monoclinic Pb$_{2}$Ge$_{3}$O$_{8}$ (space group Pm), vacancy-mediated lead self-diffusion, ion charge: 2, path: the easiest by ML-r2SCAN+rVV10 on a learned potential's paths -> migration barrier 1.44 eV
(0001) trigonal Ba$_{3}$CdNb$_{2}$O$_{9}$ surface (space group P$\bar{3}$m1) by ML-r2SCAN meta-GGA -> specific surface energy 1.09 J/m2
(1 3 0) orthorhombic MgSnO$_{3}$ surface (space group Cmcm), from the bulk band edges by ML-HSE06 hybrid DFT -> E$_{vac}$ − E$_{VBM}$ 6.76 eV
trigonal La$_{2}$Cr$_{2}$PtRhO$_{12}$ (space group P$\bar{3}$1c) by ML-r2SCAN meta-GGA -> effective mass of electrons 7.2 m0
tetragonal ZrAl$_{4}$C$_{4}$ (space group I4/m) by ML-HSE06 hybrid DFT -> ε$_{inf}$ 10.1
orthorhombic Y$_{2}$Ti$_{4}$S$_{4}$O$_{15}$ (space group Cmc2$_{1}$) by ML-r2SCAN meta-GGA -> high-frequency dielectric constant ε$_{∞}$ (r2SCAN) 4.57
monoclinic B$_{2}$S$_{3}$ (space group C2/m), beryllium substitutional on boron (Be$_\text{B}$) by an ML model of the study of a defect (r2SCAN, against HSE06's band edges) (remark: further charges may be stable) -> ΔH$_{f}$ of the defect at E$_{F}$ = E$_{VBM}$ + E$_{g}$/2 in its most favorable growth limit 0.59 eV
C9H12BNO4 (space group P21) by ML-r2SCAN meta-GGA -> E$_{f}$ -0.47 eV/atom
Ac2Ti2O7 (space group C2/m) by ML-HSE06 hybrid DFT -> predicted bandgap 5.66 eV
triclinic MoIr$_{4}$WS$_{10}$ (space group P1), vacancy on the sulfur sublattice (V$_\text{S}$) by ML-HSE06 hybrid DFT (remark: further charges may be stable) -> (0/1-) acceptor level above the valence band 0.90 eV
a-Al$_{2}$O$_{3}$ with a Pt$_{3}$W overlayer, with 4.5 O/nm² at the interface by ML-r2SCAN meta-GGA (remark: a learned potential made the glass) -> unrelaxed interfacial separation energy per unit area 2.19 J/m2
rhombohedral NaNbWN$_{4}$ (space group R$\bar{3}$m) by ML-HSE06 hybrid DFT -> predicted bandgap 1.87 eV
SrYGa3 (space group Cmcm) by ML-r2SCAN meta-GGA -> electron-phonon resistivity at 300 K 62 μΩ·cm
SnGe2Si (space group I-42d), interstitial O by an ML model of the study of a defect (r2SCAN, against HSE06's band edges) (remark: further charges may be stable) -> ΔH$_{f}$ of the defect at E$_{F}$ = E$_{VBM}$ + E$_{g}$/2 in its most favorable growth limit 2.20 eV
amorphous As$_{0.05}$Se$_{0.84}$S$_{0.11}$ by ML-HSE06 hybrid DFT (remark: a learned potential made the glass) -> predicted energy gap excluding band tails 2.28 eV
Pb (111) in contact with KCl (110) by ML-r2SCAN+rVV10 with HSE06 band edges -> electron barrier height 2.77 eV
amorphous Al$_{0.8}$Ta$_{0.2}$O$_{1.7}$ by ML-HSE06 hybrid DFT (remark: a learned potential made the glass) -> predicted E$_{g}$ (with band tails) 5.10 eV
Ir(111) on TaN-ended Ta2N(−12−11) (ε-Fe2N structure) by ML-r2SCAN+rVV10 (remark: this method failed a lab check) -> work of separation 5.29 J/m2
ZnSnSb$_{2}$ (101) (I$\bar{4}$2d)/HfZrO$_{4}$ (101) (P$\bar{1}$) [baddeleyite (-101)] interface by ML-r2SCAN+rVV10 (remark: this method failed a lab check) -> work of separation 0.68 J/m2
orthorhombic ScRh$_{2}$Sn (space group Cmcm) by ML-r2SCAN meta-GGA -> shear modulus μ 61 GPa
tetragonal Ca$_{3}$La$_{9}$Bi$_{2}$As$_{4}$ (space group P$\bar{4}$m2) by ML-DFT (PBEsol) -> shear modulus μ 27.4 GPa
orthorhombic Rh$_{5}$Sb (space group Cmmm) by ML-r2SCAN meta-GGA -> bulk elastic modulus 239 GPa
trigonal Sc$_{2}$MoOs$_{3}$ (space group P$\bar{3}$m1) by ML-r2SCAN+rVV10 -> bulk elastic modulus 235 GPa
monoclinic Ba$_{3}$S$_{4}$I$_{2}$ (space group C2/c), tellurium substitutional on iodine (Te$_\text{I}$) by ML-r2SCAN+rVV10 with HSE06 band edges (remark: further charges may be stable) -> (0/1-) acceptor level above the valence band 0.93 eV